MoHf2Ca3O9 (space group C2/m, no. 12)
functional: ML-HSE06
clamped-ion dielectric permittivity ε(∞): 4.27

Ge23S17Se60 glass
functional: ML-r²SCAN+rVV10
remark: a learned potential made the glass
E-modulus: 12.5 GPa

Ti3Hf9P12N4 (space group P6_3/m, no. 176)
functional: ML-r2SCAN
mean linear CTE at 300 K: 8.1 ×10⁻⁶ K⁻¹

HGaON (space group Pmc21), at 300 K
functional: ML-r2SCAN
isotope-pure lattice thermal conductivity (LTC): 15.7 W/(m K)